# Machine-learning estimates (not first-principles results)

Crystal  Space group  Functional  Result
SrNdScO₄  Pnma  ML-r2SCAN  high-frequency dielectric constant ε∞ (r2SCAN) 4.14
Mg₃Cd₃GaNO₆  C2  ML-r2SCAN  optical dielectric constant 4.35
Ca₂HgZnS₄  I4̄2m  ML-HSE06  optical dielectric constant 4.67
Co₂MnO₆  P1̄  ML-HSE06  optical dielectric constant 7.22
V₈Ga₁₄HfRuO₃₆  P2  ML-r2SCAN  high-frequency dielectric constant ε∞ (r2SCAN) 5.37
CuBi₂Au₅F₂₃  Pmmn  ML-r2SCAN  optical dielectric constant 3.05
CsMg₂GaSe₄  I4̄2m  ML-r2SCANh  optical dielectric constant 4.39
Na₁₂AlCo₂GeSe₉  Amm2  ML-r2SCAN+rVV10 and HSE06  optical dielectric constant 4.63
Sr₄CaTa₂CdO₁₁  P1̄  ML-r2SCAN  optical dielectric constant 3.97
ZnInGaSe₂Te₂  P1  ML-r2SCAN  optical dielectric constant 7.82
CuHPO4  R-3  ML-r2SCAN and HSE06  optical dielectric constant 2.65
Rb₂PaZn₂I₁₀  P2₁/c  ML-HSE06  optical dielectric constant 3.62
Ca2AlPO6  P21/c  ML-HSE06  optical dielectric constant 3.32
BaSr2Y6O12  P-6  ML-r2SCAN  optical dielectric constant 3.94
Ag2CuGeO4  C2/m  ML-r2SCAN+U and HSE06  optical dielectric constant 5.26
Na₇Li₇I₆O₄  I4/mmm  ML-HSE06  optical dielectric constant 3.26
CaPdPt₂O₆  Cmmm  ML-HSE06  optical dielectric constant 6.98
Li₂BeGeS₄  Pc  ML-HSE06  optical dielectric constant 4.45
Ga4Si10O23F2  P1  ML-r2SCAN  optical dielectric constant 2.47
Sn₂B₂O₇  P2₁  ML-HSE06  optical dielectric constant 3.37
Ca2LaNbO6  P21/c  ML-r2SCANh  optical dielectric constant 4.14
ZnIn₄P₄Te  P4̄2c  ML-r2SCAN  high-frequency dielectric constant ε∞ (r2SCAN) 9.8
Mg₄Si₂O₇(NH₂)(OH)  Cm  ML-HSE06  optical dielectric constant 2.37
RbTlIn2GeS6  P63mc  ML-r2SCAN  high-frequency dielectric constant ε∞ (r2SCAN) 5.69